formula; space group; method; Drude plasma energy ħΩ_p [eV]
Mg4GaSn3; R-3m; ML-r2SCAN; 8.08
La3Au3As2; Cmcm; ML-r2SCAN+rVV10; 1.65
Y4N3C4; Cmmm; ML-r2SCAN; 3.16
Co2NiIr2Ru2Rh; P4mm; ML-r2SCAN; 4.63